{"compound": "CsAsP₂", "space_group": "P2₁/c, #14", "method": "ML-r2SCAN+rVV10", "valence-band hole effective mass [m0]": 1.14}
{"compound": "WOI₂", "space_group": "Pm, #6", "system": "at 300 K", "method": "ML-DFT (r2SCAN)", "phonon thermal conductivity of the isotopically pure crystal [W/mK]": 9.3}
{"compound": "amorphous C54Si38Ba8 oxide", "method": "ML-DFT (r2SCAN)", "remark": "a learned potential made the glass", "static dielectric constant": 5.05}
{"compound": "chalcopyrite MgGeAs₂(001)", "system": "from the bulk band edges", "method": "ML-DFT (r2SCAN)", "VBM depth below vacuum [eV]": 5.30}
{"compound": "AgBSeS(010)", "space_group": "Cc, #9", "method": "an ML model of the study of adsorption in HSE06+D4 (starting from r2SCAN's structures)", "HSE06-D4 adsorption energy of CO [eV]": -0.51}
{"compound": "Pnma Co₂Si (001)/Pm3̄m BaZrO₃ (110) Schottky contact, coincidence cell 3", "method": "ML-r2SCAN+rVV10 with HSE06 band edges", "remark": "this method failed a lab check", "n-type SBH [eV]": 0.95}
{"compound": "In₂AlPSe₃", "space_group": "P3̄m1, #164", "method": "ML-HSE06+D3", "estimated electronic band gap [eV]": 1.53}
{"compound": "MnPdTe₂(011̄8)", "space_group": "R3m, #160", "method": "ML-r2SCAN+rVV10", "work function φ [eV]": 5.07}
{"compound": "NbYS₄", "space_group": "C2/m, #12", "method": "ML-DFT (r2SCAN)", "G [GPa]": 17.8}
{"compound": "MoO3", "space_group": "Pnma", "system": "Nb on Mo's site", "method": "ML-r2SCAN+rVV10 with HSE06 band edges", "remark": "further charges may be stable", "trap level E_t − E_v (-/0) [eV]": 1.51}
{"compound": "Co(0001) on Li3PO4(110) (lithiophosphate structure)", "method": "ML-r2SCAN+rVV10 with HSE06 band edges", "n-type SBH [eV]": 4.71}
{"compound": "Ga2Al4O9", "space_group": "P-3c1", "system": "Al and Ga on each other's sites, charge: 0", "method": "ML-DFT (r2SCAN)", "formation energy of a pair of neighbouring anti-site defects [eV]": -0.04}
{"compound": "Ca₂PtSnO₆", "space_group": "P2₁/c, #14", "system": "substitutional arsenic impurity at the tin site", "method": "ML-hybrid DFT (HSE06)", "remark": "further charges may be stable", "trap level E_t − E_v (0/+) [eV]": 2.08}
{"compound": "HfTi3CoNi3AuC3", "space_group": "P4mm", "method": "ML-r2SCAN, quasi-harmonic to first order", "mean linear thermal expansion coefficient at 300 K from r2SCAN [ppm/°C]": 8.2}
{"compound": "amorphous Si₀.₆₅B₀.₂₇Al₀.₀₈OxNy (N/(N+O) = 0.62)", "method": "ML-r2SCAN+rVV10", "remark": "a learned potential made the glass", "density [g/cm³]": 2.64}
{"compound": "Ti5Sn3 on Ga2AsSb(110)", "method": "ML-r2SCAN with HSE06 band edges", "remark": "this method failed a lab check", "n-type SBH [eV]": 0.06}
{"compound": "ErSi on 4H-SiC(0001)", "method": "ML-r2SCAN with HSE06 band edges", "remark": "this method failed a lab check; 4f levels left out", "n-type SBH [eV]": 1.11}
{"compound": "Sr₁₃Mn₁₈Ga₁₂Sb₁₈Rh₁₂", "space_group": "Imm2, #44", "method": "ML-DFT (r2SCAN)", "estimated electronic band gap [eV]": 0.00}
{"compound": "amorphous As84Y16 oxynitride with 37% N", "method": "an ML model of a learned potential", "density [g/cm³]": 4.35}
{"compound": "CaCu4S3", "space_group": "P21/c", "system": "(011) surface, from the bulk band edges", "method": "ML-DFT (r2SCAN)", "VBM depth below vacuum [eV]": 4.39}
{"compound": "K2SrP2O7", "space_group": "P-1", "method": "ML-DFT (r2SCAN)", "optical dielectric constant": 2.41}
{"compound": "Lu2PtCa2", "space_group": "P4/mbm", "method": "ML-DFT (r2SCAN)", "G [GPa]": 17.9}
{"compound": "BaZn₂(AsO₄)₂", "space_group": "P2₁/c, #14", "system": "zinc interstitial, in the growth that favours it most", "method": "ML-r2SCAN with HSE06 band edges", "remark": "further charges may be stable", "defect formation energy E^f for a mid-gap Fermi level [eV]": 1.11}
{"compound": "FeRu₂(110)", "space_group": "P4/mmm, #123", "method": "ML-DFT (r2SCAN)", "work function φ [eV]": 4.82}